Estimates, from a fitted model

For each compound: ML-estimated highest optical phonon frequency [cm⁻¹]; ML-estimated shear modulus [GPa]
niobium selenide (Nb3Se5): 314 41.0
Gd0.95Eu0.05H3O3: 3440 31.7
intermetallic TiCoBi: 246 62
lanthanum cerium fluoride (La2CeF10): 522 30.2
intermetallic Ru3Pt: 233 164
CaSiTeO6: 789 66
NaFeS2O8 [C2/m]: 1266 30.7
Ca3O3Br2: 606 22.4